Approximate values from a learned model for real and hypothetical materials.

With ML-DFT (r2SCAN), we obtain for a Cs2TiW3O12(11-20) slab [R3m] an ionisation energy of 7.2 eV.
Calculations on K2BaMnV2O8 [P-3m1] with ML-r²SCAN+U yield an average electron effective mass of 4 m0.
Calculations on a V_S center in PbCuSF [P4/nmm] with ML-r²SCAN with HSE06 band edges (remark: further charges may be stable) yield a (0/-) defect level above the top of the valence band of 1.6 eV.
With ML-DFT (r2SCAN), we obtain for a CaCo2BeN(110) slab [Cmcm] a work function Φ of 2.6 eV.
Calculations on CdSi6O4I2·3H2O [C2/c] with ML-hybrid DFT (HSE06) yield an estimated bandgap of 3.7 eV.
With ML-r²SCAN+rVV10, we obtain for amorphous Te0.83Ti0.17O2 (remark: a learned potential made the glass) an energy of formation ΔEf of -1.4 eV per atom.
Calculations on bilayer ZnPTe3 with ML-r²SCAN+rVV10 (remark: this method failed a lab check) yield an interfacial work of separation of 0.28 J m⁻².
With ML-DFT (r2SCAN), we obtain for amorphous Ge0.14Sb0.07Se0.79 (remark: a learned potential made the glass) an εs of 10.
With ML-DFT (r2SCAN), we obtain for Sm3Mg2Al [P4/mmm] a bare plasma frequency ωpl of 2.9 eV.
Calculations on a F_Te center in SiTe7Se15 [P-43m] with ML-r²SCAN+rVV10 with HSE06 band edges (remark: further charges may be stable) yield a (+/0) defect level above the top of the valence band of 0.6 eV.
With ML-DFT (r2SCAN), we obtain for Au and In on each other's sites in AuIn4 [Ccce] (charge: 0) a formation energy of a pair of neighbouring anti-site defects of 0.6 eV.
With ML-hybrid DFT (HSE06), we obtain for CaSO4 [Pban] a high-frequency dielectric constant of 2.5.